Predictions of a model fitted to DFT for possibly hypothetical materials (not simulated directly).

With ML-r²SCAN+rVV10, we obtain for amorphous Ta66Al29Hf5 oxide (remark: a learned potential made the glass) a density of 6.7 g/cm³.
Calculations on Zr4Ta12Nb3Zn4Sn2Sb6 [No. 166] with ML-DFT-r2SCAN yield a plasma frequency of 2.3 eV.
Calculations on a substitutional Cu impurity at the Zn site (CuZn) in magnesium zinc selenide (MgZnSe2) [No. 31] with ML-DD-RSH-CAM (remark: further charges may be stable) yield a transition level above valence band (0/-1) of 1.7 eV.
Calculations on the (01-11) surface of Ba2Ga3Si3NiRu [No. 166] with ML-DFT-r2SCAN yield an adsorption energy of H by r2SCAN of -0.5 eV.
Calculations on magnesium aluminum vanadium oxide (Mg2AlVO5) [No. 46] with ML-r²SCAN+U and HSE06 yield a static dielectric constant of 10.
Calculations on Rh4AuAl5 intermetallic [No. 123] with ML-DFT-r2SCAN yield an estimated band gap of 0.0 eV.
With ML-DFT-r2SCAN, we obtain for a-Si20.1Al16.5O60.2N3.2 (remark: a learned potential made the glass) a static dielectric constant of 5.7.
Calculations on amorphous In56Si25Ge15P4 oxide with ML-r²SCAN+rVV10 (remark: a learned potential made the glass) yield a density of 5.2 g/cm³.
Calculations on CoSi2 on GaP (001) with ML-DFT-r2SCAN yield an interface energy of 1.4 J/m².
Calculations on SrZrO3/BiScxLu1−xO3 (x = 0.25) (substrate: LaScO3(001)) with an ML model of a dielectric-dependent hybrid+SOC (remark: this method failed a lab check) yield an electron barrier from the first layer into the second of -1.0 eV.
With ML-DFT-HSE06, we obtain for amorphous arsenic-selenium (16 at.% As and 84 at.% Se) (remark: a learned potential made the glass) an estimated gap without tail states of 2.2 eV.
Calculations on S on Zn's site in Zn4Te3S [Pmn21] with ML-DD-RSH-CAM (remark: further charges may be stable) yield a transition level above valence band (+1/0) of 0.3 eV.